# Values estimated by a neural network (not simulated directly)

When KLaTe2 (01-12) on a TiO2 (100) [P42/mnm] substrate is calculated with ML-r²SCAN+rVV10 with HSE06 band edges, the Ev(film) - Ev(substrate) is 2.57 eV. We ran ML-r²SCAN+rVV10 on a (201) slab of arsenious sulfide (As2S3) in C2/m (from the bulk band edges) and found that its ionization potential is 5.62 eV. We ran ML-r²SCAN+rVV10 on amorphous Al34W30Bi19La17 oxide (remark: a learned potential made the glass) and found that its tensile modulus is 61 GPa. When hexagonal MoS2 (0001) on an AlSb (110) substrate is calculated with ML-r²SCAN+rVV10 with HSE06 band edges, the Ev(film) - Ev(substrate) is -0.54 eV. When BaMgCu5Si2Ru in P21/m is calculated with ML-DFT-r2SCAN, the heat of formation is -0.22 eV per atom. When Mg on In's site in AgInTeS in Cc is calculated with ML-DD-RSH-CAM (remark: further charges may be stable), the (-1/0) acceptor level above the valence band is 0.04 eV. We ran ML-r²SCAN with HSE06 band edges on the α-FeSi2/ZnO (000-1) interface (remark: this method failed a lab check) and found that its n-type barrier height is -0.04 eV. We ran ML-DFT-r2SCAN on a (041) slab of Sr2MgBi2 in Cmc21 and found that its surface energy γ is 0.55 J m-2. We ran ML-DFT-r2SCAN on Ag9Bi27Pd12Rh8 in P21/m and found that its intraband plasma frequency is 2.86 eV. We ran ML-r²SCAN+U and HSE06 on tetragonal Ba2CoSi2O7 and found that its electronic dielectric constant is 2.89. We ran ML-DFT-r2SCAN on Fr3K(SeO3)2 in P-3m1 and found that its mh is 5.7 mₑ. We ran ML-r²SCAN+rVV10 on MgGa2Ge2N5 in P4 and found that its κL (avg., isotopically pure, 300 K, r2SCAN-BTE) is 45 W/m-K.